Estimated by a model fitted to DFT

According to ML-estimated r2SCAN+rVV10, TiSi(001) covered by Pt(111) (remark: this method has passed no lab check, and failed one on pairs that react) has a work of separation of 4.7 J/m².
According to ML-estimated r2SCAN+rVV10, Ta(111) (Im-3m) on top of Gd2BiO2(101) (I4/mmm) has a work of separation of 2.7 J/m².